{"formula": "CdZnGaAsS2", "sg": "P3m1", "case": "(11-22) surface", "xc": "ML-r2SCAN", "E_vac − E_VBM [eV]": 5.66}
{"formula": "monoclinic Na15Ni4Sc7Sn4O30(001) slab", "sg": "#5", "xc": "ML-r2SCAN", "E_vac − E_VBM [eV]": 2.25}
{"formula": "monoclinic Be2Al3BS8(130) slab", "sg": "#5", "xc": "ML-r2SCAN", "E_vac − E_VBM [eV]": 6.31}
{"formula": "Fr3P4Rh15S34", "sg": "P-4b2", "case": "(001) surface", "xc": "ML-r2SCAN+rVV10", "E_vac − E_VBM [eV]": 3.81}
{"formula": "tetragonal Sc4InN5(310) slab", "sg": "#87", "xc": "ML-r2SCAN", "E_vac − E_VBM [eV]": 3.98}
{"formula": "hexagonal C8H10BrNO(10-10) slab", "sg": "#186", "xc": "ML-r2SCAN", "E_vac − E_VBM [eV]": 5.62}
{"formula": "tetragonal Ag2SiMgTe4(100) slab", "sg": "#82", "xc": "ML-r2SCAN+rVV10", "E_vac − E_VBM [eV]": 5.33}
{"formula": "tetragonal LaAgNb2O7(001) slab", "sg": "#123", "xc": "ML-r2SCAN", "E_vac − E_VBM [eV]": 6.11}
{"formula": "CdHgO2", "sg": "R-3m", "case": "(01-12) surface", "xc": "ML-r2SCAN", "E_vac − E_VBM [eV]": 5.41}
{"formula": "orthorhombic Ca3Fe2O5(010) slab", "sg": "#71", "xc": "ML-r2SCAN+U", "E_vac − E_VBM [eV]": 3.36}
{"formula": "BaTiMoO6", "sg": "Pbcn", "case": "(010) surface", "xc": "ML-r2SCAN", "E_vac − E_VBM [eV]": 6.43}
{"formula": "rhombohedral La3InO6(21-30) slab", "sg": "#148", "xc": "ML-r2SCAN", "E_vac − E_VBM [eV]": 4.36}
{"formula": "tetragonal CsTa2O5F(100) slab", "sg": "#119", "xc": "ML-r2SCAN", "E_vac − E_VBM [eV]": 6.39}
{"formula": "rhombohedral K2PtO3(0001) slab", "sg": "#146", "xc": "ML-r2SCAN", "E_vac − E_VBM [eV]": 1.84}
{"formula": "triclinic KOsBeH7(011) slab", "sg": "#2", "xc": "ML-r2SCAN", "E_vac − E_VBM [eV]": 5.73}
{"formula": "monoclinic LiBaAlS3(001) slab", "sg": "#14", "xc": "ML-r2SCAN+rVV10", "E_vac − E_VBM [eV]": 5.42}
{"formula": "orthorhombic NaLiF2(110) slab", "sg": "#62", "xc": "ML-r2SCAN", "E_vac − E_VBM [eV]": 7.45}
{"formula": "tetragonal SrHgMo2O8(102) slab", "sg": "#82", "xc": "ML-r2SCAN+rVV10", "E_vac − E_VBM [eV]": 7.23}
{"formula": "tetragonal Ca2HfGeO6(101) slab", "sg": "#123", "xc": "ML-r2SCAN", "E_vac − E_VBM [eV]": 5.86}
{"formula": "monoclinic Cu8Co7SbO16(120) slab", "sg": "#12", "xc": "ML-r2SCAN", "E_vac − E_VBM [eV]": 4.65}
{"formula": "orthorhombic Cs2Sr3Sn4O11F2(100) slab", "sg": "#42", "xc": "ML-r2SCAN", "E_vac − E_VBM [eV]": 3.78}
{"formula": "C9H4Cl6O4", "sg": "P21", "case": "(100) surface", "xc": "ML-r2SCAN", "E_vac − E_VBM [eV]": 6.38}
{"formula": "hexagonal CaGd4PdO8(10-10) slab", "sg": "#194", "xc": "ML-r2SCAN+rVV10", "E_vac − E_VBM [eV]": 4.71}
{"formula": "tetragonal Ni2ZnO3(110) slab", "sg": "#139", "xc": "ML-r2SCAN", "E_vac − E_VBM [eV]": 4.77}
{"formula": "trigonal Ba6PtTi5O18(11-20) slab", "sg": "#156", "xc": "ML-r2SCAN", "E_vac − E_VBM [eV]": 5.61}
{"formula": "orthorhombic Dy3AlO6(110) slab", "sg": "#36", "xc": "ML-r2SCAN", "remark": "4f levels left out", "E_vac − E_VBM [eV]": 5.44}
{"formula": "monoclinic Sr2YCoO5(010) slab", "sg": "#14", "xc": "ML-r2SCAN", "E_vac − E_VBM [eV]": 4.00}
{"formula": "monoclinic Rb6CaGeSb4(001) slab", "sg": "#11", "xc": "ML-r2SCAN", "E_vac − E_VBM [eV]": 2.33}
{"formula": "Al3InGa2Se4S2", "sg": "P-4m2", "case": "(102) surface", "xc": "ML-r2SCAN+rVV10", "E_vac − E_VBM [eV]": 5.37}
{"formula": "monoclinic RbSeO2Cl(100) slab", "sg": "#11", "xc": "ML-r2SCAN", "E_vac − E_VBM [eV]": 6.35}
{"formula": "triclinic Ba2Si(1-11) slab", "sg": "#1", "xc": "ML-r2SCAN", "E_vac − E_VBM [eV]": 2.06}
{"formula": "trigonal CsKTl2Te2(10-13) slab", "sg": "#164", "xc": "ML-r2SCAN+rVV10", "E_vac − E_VBM [eV]": 3.58}